Surrogate-model predictions

## P42/mmc PtS(110) on I4/m CsAgO(100)
surrogate r2SCAN+rVV10 results
work of separation (WoS): 0.9 J/m²

## perovskite LaLuO3(001) grown on orthorhombic BaI2(101)
surrogate r2SCAN+rVV10 results
work of separation (WoS): 0.6 J/m²

## fcc Ag(110) grown on tetragonal PdHg(111)
surrogate r2SCAN+rVV10 results
work of separation (WoS): 2.3 J/m²

## Cmcm CaAg(001) on Immm Rb2PtS2(011)
surrogate r2SCAN+rVV10 results
remark: this method failed a lab check: work of separation
work of separation (WoS): 0.6 J/m²

## Fm-3m LaBi(100) on Fm-3m NaF(100)
surrogate r2SCAN+rVV10 results
remark: this method failed a lab check: work of separation
work of separation (WoS): 0.6 J/m²

## orthorhombic Pt2Ge3(100) grown on orthorhombic Pd2B(010)
surrogate r2SCAN+rVV10 results
work of separation (WoS): 2.6 J/m²

## Sn(100)/C(110) (diamond type) stack
surrogate r2SCAN+rVV10 results
remark: this method failed its lab check
interfacial cleavage energy: 2.3 J/m²

## cubic PbS(100) grown on cubic GaSb(100)
surrogate r2SCAN+rVV10 results
work of separation (WoS): 0.7 J/m²

## CuAu(101) on GaN(10−10) (wurtzite structure)
surrogate r2SCAN+rVV10 results
remark: this method failed its lab check
interfacial cleavage energy: 1.6 J/m²

## orthorhombic Sb2Se3(100) grown on perovskite CaSnO3(001)
surrogate r2SCAN+rVV10 results
work of separation (WoS): 0.7 J/m²

## R-3m PdCoO2(0001) on I4/mmm In(101)
surrogate r2SCAN+rVV10 results
work of separation (WoS): 3.7 J/m²

## cubic AlP(100) grown on tetragonal BaWO4(001)
surrogate r2SCAN+rVV10 results
work of separation (WoS): 1.2 J/m²

## rhombohedral TlBiS2(10-11) grown on tetragonal K2PtCl4(111)
surrogate r2SCAN+rVV10 results
work of separation (WoS): 0.4 J/m²

## hexagonal ZrNi3(0001) grown on cubic MgAu(111)
surrogate r2SCAN+rVV10 results
work of separation (WoS): 2.7 J/m²

## tetragonal Sn(100) grown on fcc Rh(100)
surrogate r2SCAN+rVV10 results
work of separation (WoS): 3.6 J/m²

## Sr(001)/HfO2(111) (baddeleyite type) stack
surrogate r2SCAN+rVV10 results
remark: this method failed a lab check: a work of adhesion's change between two substrates
interfacial cleavage energy: 0.9 J/m²